## Si0.44Sc0.29Hf0.27Ox glass
ML-r2SCAN results
remark: a learned potential made the glass
static relative permittivity: 11

## amorphous Si75Zn22B3 oxynitride with 70% N
ML-r2SCAN results
remark: a learned potential made the glass
static relative permittivity: 9

## amorphous Hf68In17Si15 oxide
ML-r2SCAN results
remark: a learned potential made the glass
static relative permittivity: 16

## Bi0.58Pb0.32Zr0.1Ox glass
ML-r2SCAN results
remark: a learned potential made the glass
static relative permittivity: 22